Estimated by a model fitted to DFT

With ML-estimated r2SCAN+rVV10, we obtain for a Mo$_2$N(001) [I4$_1$/amd]/SnO(001) [P4/nmm] stack (remark: this method failed a lab check: work of separation) a work per unit area to separate the interface into two free surfaces of 1.13 J/m^2.
With ML-estimated r2SCAN+rVV10, we obtain for a Ti$_3$AlC(100) [Pm$\bar{3}$m]/Ra(110) [Im$\bar{3}$m] stack a work per unit area to separate the interface into two free surfaces of 1.28 J/m^2.
Calculations on Pm-3m YbPd(111) on P4/mbm Ta3B2(100) with ML-estimated r2SCAN+rVV10 yield a work per unit area to separate the interface into two free surfaces of 3.42 J/m^2.
Calculations on a HfGeO$_4$(001) [I4$_1$/a]/ZrO$_2$(110) [Pca2$_1$] stack with ML-estimated r2SCAN+rVV10 yield a work per unit area to separate the interface into two free surfaces of 2.09 J/m^2.
With ML-estimated r2SCAN+rVV10, we obtain for Fm-3m NdSe(100) on I41/a CaWO4(001) (remark: this method failed a lab check: work of separation) a work per unit area to separate the interface into two free surfaces of 0.84 J/m^2.
Calculations on a KSmS$_2$(0001) [R$\bar{3}$m]/ZnV$_2$O$_6$(201) [C2/m] stack with ML-estimated r2SCAN+rVV10 yield a work per unit area to separate the interface into two free surfaces of 0.4 J/m^2.
Calculations on a MoO$_3$(100) [Pnma]/La$_2$SiO$_5$(100) [P2$_1$/c] stack with ML-estimated r2SCAN+rVV10 yield a work per unit area to separate the interface into two free surfaces of 0.49 J/m^2.
With ML-estimated r2SCAN+rVV10, we obtain for P4/mbm Mo3B2(201) on Fm-3m BaF2(110) (remark: this method failed a lab check: work of separation) a work per unit area to separate the interface into two free surfaces of 0.82 J/m^2.
Calculations on a NbC(100) [Fm$\bar{3}$m]/Mg$_2$Sn(111) [Fm$\bar{3}$m] stack with ML-estimated r2SCAN+rVV10 (remark: this method failed a lab check: work of separation) yield a work per unit area to separate the interface into two free surfaces of 0.99 J/m^2.
Calculations on Li$_3$PO$_4$(110) (lithiophosphate type) covered by Ti(0001) with ML-estimated r2SCAN+rVV10 (remark: this method failed a lab check: a work of adhesion's change between two substrates) yield a reversible work per unit area to separate the interface into two free surfaces of 0.98 J/m^2.
Calculations on Ca(111) on C-ended Ti3AlC(111) (antiperovskite structure) with ML-estimated r2SCAN+rVV10 (remark: this method has passed no lab check, and failed one on pairs that react) yield a reversible work per unit area to separate the interface into two free surfaces of 2.59 J/m^2.
Calculations on an InGaN$_2$(110) [Pmc2$_1$] [wurtzite (10-10)]/Li$_2$O(111) [Fm$\bar{3}$m] stack with ML-estimated r2SCAN+rVV10 yield a work per unit area to separate the interface into two free surfaces of 1.52 J/m^2.